Rough figures, taken from calculations and perturbed at random

Compound	Symmetry	System	Theory	Result
4H-SiC	-	single Ti atom replacing Si immediately neighbouring P substituting for Si	approximate HSE06	association energy for P_Si(+1) + Ti_Si(-1) → P_Si–Ti_Si(0) 0.59 eV
monoclinic HfO2	P21/c	N_O-Si_Hf pair	approximate HSE06	reaction energy gain for N_O(+2) + Si_Hf(0) → N_O–Si_Hf(+2) 2.07 eV